monoclinic FeHf6SbO16 in C2/m, no. 12 by ML-PBEsol+U, on the structure from r²SCAN -> electronic permittivity 5.2
Li2PbGeS4 in P21/c by ML-HSE06 -> electronic permittivity 5.8
triclinic GaS2 in P-1, no. 2 by ML-HSE06 -> electronic permittivity 5.1
hexagonal GaBiO3 in P63/mmc, no. 194 by ML-r²SCAN+U and HSE06 -> electronic permittivity 5.2
monoclinic CsKH10I4O12F8 in P21/c, no. 14 by ML-r2SCAN -> electronic permittivity 2.6
triclinic ScTi2AlFe2O10 in P-1, no. 2 by ML-HSE06 -> electronic permittivity 4.7
cubic Ge5O6 in F-43m, no. 216 by ML-r2SCAN -> electronic permittivity 4.5
rhombohedral BiInO3 in R3c, no. 161 by ML-r2SCAN -> electronic permittivity 5.4